Surrogate-model predictions

When fcc Cu(110) deposited on cubic CoO(100) is calculated with estimated r²SCAN+rVV10 (remark: this method failed a lab check: work of separation), the work of interfacial separation is 1.4 J m⁻².
When Pm-3m CoGa(110) on I-42d CuInS2(101) is calculated with estimated r²SCAN+rVV10 (remark: this method failed a lab check: work of separation), the work of interfacial separation is 1.3 J m⁻².
When antiperovskite Ti3AlC(111) deposited on cubic V3Ge(111) is calculated with estimated r²SCAN+rVV10, the work of interfacial separation is 4.6 J m⁻².
We ran estimated r²SCAN+rVV10 on orthorhombic V2B3(010) deposited on orthorhombic SrZrO3(010) (remark: this method failed a lab check: work of separation) and found that its work of interfacial separation is 3.6 J m⁻².
When fcc Pd(111) deposited on Mn5Si3-type Y5Si3(0001) is calculated with estimated r²SCAN+rVV10, the work of interfacial separation is 3.8 J m⁻².
We ran estimated r²SCAN+rVV10 on Pnma Nb2C(100) on P42/mnm SnO2(100) (remark: this method failed a lab check: work of separation) and found that its work of interfacial separation is 4 J m⁻².
We ran estimated r²SCAN+rVV10 on hexagonal Ti(0001) deposited on trigonal GaPO4(0001) (remark: this method failed a lab check: work of separation) and found that its work of interfacial separation is 3.3 J m⁻².
We ran estimated r²SCAN+rVV10 on P63/mmc V2AlC(0001) on Pm-3m TiRu(110) and found that its work of interfacial separation is 5.5 J m⁻².